Estimates, from a fitted model

# ML-estimated refraction index; ML-estimated bulk modulus [GPa]; ML-estimated melting temperature [K]
Cu$_{0.85}$O$_{0.15}$N$_{2}$C$_{2}$S$_{2}$ 2.09 13 512
Yb2ClIS2 2.21 29 1408
Na$_{3}$PO$_{4}$ (trisodium phosphate) 1.50 55 1372
Ce2Mn2Sn3S10 2.87 55 1326
Na$_{0.01}$Li$_{1.99}$O (Fm-3m, No. 225) 1.63 79 1636
CdSbO$_{2}$Br 2.18 45 999
Ba$_{1.8}$Pb$_{0.2}$CoCl$_{6}$ 1.78 30 962
Li$_{6}$Ni$_{2}$Te$_{3}$O$_{14}$ 1.85 100 1419
Sr$_{2}$SeCl$_{2}$ 1.88 37 1405
Ba$_{2}$NaReP$_{4}$ 3.23 44 1466
Li$_{2}$Ca(CO$_{3}$)$_{2}$ 1.60 60 1071
BaPrFeCu$_{0.7}$Ni$_{0.3}$O$_{5.15}$ 2.36 110 1671
CaSn(FeO$_{3}$)$_{2}$ 2.24 170 1773
MgH6C3Br2O6 1.61 15 504
CsYW$_{2}$S$_{8}$ (C2/c, No. 15) 2.50 24 1194
Na$_{2}$BH$_{4}$S$_{4}$Cl 1.78 19 579
KPrTaNiO5 2.10 120 1953
ClF$_{5}$ (chlorine pentafluoride) (C2/c, No. 15) 1.48 8 167
Na$_{3}$GaF$_{6}$ (sodium hexafluorogallate) 1.35 48 1162
KAgSO$_{4}$ 1.61 42 903
GdMnVO$_{5}$ 2.11 110 1583
Ba$_{2}$InBr$_{2}$F$_{5}$ 1.67 42 1139
LiAlZnF$_{6}$ 1.41 76 1060
Bi$_{0.9}$La$_{0.1}$FeO$_{3}$ (R3c, No. 161) 2.67 120 1348